Estimated by a model fitted to DFT

crystal	space group	system	functional	result
2H-MoS2	-	Si-on-Mo substitution next to Te on the S sublattice	ML-estimated HSE06	binding energy (positive if they attract) (Si_Mo(0) + Te_S(0) → Si_Mo–Te_S(0)) 0.35 eV
wurtzite GaN	-	1NN complex of Mg at a site normally held by Ga with the Ba_Ga substitutional defect	ML-estimated HSE06	neutral-state association energy 1.26 eV
wurtzite AlN	-	complex of a Ca_Al substitution and phosphorus replacing an aluminum atom	ML-estimated HSE06	reaction energy gain for Ca_Al(0) + P_Al(+2) → Ca_Al–P_Al(+2) 0.64 eV
α-Al2O3	-	Y at a site normally held by Al and Lu substituting for Al side by side	ML-predicted HSE06	pair binding energy (Lu_Al(0) + Y_Al(0) → Lu_Al–Y_Al(0)) 0.07 eV
diamond cubic Si	Fd-3m	C_i-Ni_i pair	ML-HSE06	pair binding energy (C_i(+1) + Ni_i(0) → C_i–Ni_i(+1)) 0.73 eV
SiGe, ordered as zinc blende (the real alloy is random)	-	As on Si's site next to Au on Ge's site	estimated HSE06	stabilization energy of the pair in As_Si(+1) + Au_Ge(-2) → As_Si–Au_Ge(-1) 1.11 eV
α-quartz SiO2	P3221	Na on Si's site next to Nb on Si's site	ML-HSE06	binding energy in the neutral charge state 4.92 eV
monoclinic Ga2O3	-	I on O's site next to a vacancy of Ga	ML-HSE06	neutral complex dissociation energy 6.63 eV